SnSiS4 (I-4), S on Sn's site / ML-HSE06 hybrid DFT (remark: further charges may be stable) / (+1/0) CTL above the VBM: 1.06 eV
Li₃DyHgO₄ (#139), missing oxygen atom / ML-HSE06 hybrid DFT (remark: further charges may be stable; 4f levels left out) / (+1/0) CTL above the VBM: 1.51 eV